Task: estimate the ML-r²SCAN result for KTbP4O12 (space group #4).
Answer: enthalpy of formation -2.7 eV per atom

Q: What does ML-RPBE give for the (001) surface of GaPu3O8 (space group Immm)?
A: The DFT-RPBE adsorption energy E_ads of O is 2.9 eV.